Surrogate-model predictions

| Crystal | Functional | Remark | W_sep [J/m²] |
|---|---|---|---|
| TiS3 (001) [P2_1/m] with a Ni3Si (110) [Pm-3m] overlayer | estimated r²SCAN+rVV10 | this method failed a lab check: work of separation | 2.55 |
| Li3TaO4 (001) [C2/c] with an YPd3 (100) [Pm-3m] overlayer | estimated r²SCAN+rVV10 | this method failed a lab check: work of separation | 1.57 |